Properties predicted by machine learning for known or invented materials (not calculations)

* interface between amorphous Zr₀.₇Sr₀.₃O₁.₇ and GaN: ML-r2SCAN with hybrid band edges (remark: a learned potential made the glass; this method failed a lab check) conduction band offset (insulator minus the semiconductor) 1.7 eV
* GaN(0001̄)/Nb₃Sn interface: ML-r2SCAN with HSE06 band edges (remark: this method failed a lab check) electron injection barrier 0.8 eV
* 3C-SiC(100)/Y₂C interface: ML-r2SCAN with HSE06 band edges (remark: this method failed a lab check) electron injection barrier 0.5 eV
* RuS₂(100) [Pa3̄] with a Na₂O(111) [Fm3̄m] overlayer: ML-r2SCAN+rVV10 (remark: this method failed a lab check) work of interfacial separation 0.4 J/m2
* amorphous germanium-tellurium-selenium (42 at.% Ge, 39 at.% Te and 19 at.% Se): ML-r2SCAN+rVV10 (remark: a learned potential made the glass) density 5.2 g cm⁻³
* HfV₃S₆ (No. 194): ML-r2SCAN+rVV10 G 58 GPa
* Li₂NaI₃ (No. 12): ML-r2SCAN+rVV10 K0 20 GPa
* SrRuO3 (Pnma), (010) surface: ML-RPBE hydrogen adsorption energy calculated with the RPBE functional -0.8 eV
* YCo7 (P-6m2): ML-r2SCAN ΔEf 0.0 eV per atom
* largely disordered PdY/amorphous Al₂O₃ interface, with 4.5 interfacial O atoms per nm²: ML-r2SCAN (remark: a learned potential made the glass) work of separation W_sep without relaxation 3.4 J/m2
* AlNO4 (Cm), at 300 K: ML-r2SCAN+U isotope-pure lattice thermal conductivity (LTC) 4 W/m-K
* In₀.₂₅Ga₀.₇₅As/AlAs₀.₂₅P₀.₇₅, coherently strained to (001)-oriented GaAs: ML-HSE06 with spin–orbit coupling (remark: this method failed a lab check) CBO (second layer relative to the first layer) 0.0 eV
* SrTiO3/Sr0.5Pb0.5Hf0.5Ge0.5O3 on NdGaO3(001): an ML model of a dielectric-dependent hybrid with spin–orbit coupling (remark: this method failed a lab check) VBO (first layer relative to the second layer) -0.6 eV
* Au(111) [Fm3̄m] on a CsPbBr₃(100) [Pm3̄m] substrate: ML-r2SCAN+rVV10 with HSE06 band edges (remark: this method failed a lab check) electron injection barrier 0.8 eV
* NiRh2ZnC (P4/mmm): ML-PBEsol with spin–orbit coupling electrical resistivity at 300 K 37 uOhm cm
* Ta₂C(0001) [P3̄m1] on a Cu₂CdSiSe₄(110) [Pmn2₁] substrate: ML-r2SCAN+rVV10 with HSE06 band edges (remark: this method failed a lab check) electron injection barrier 0.4 eV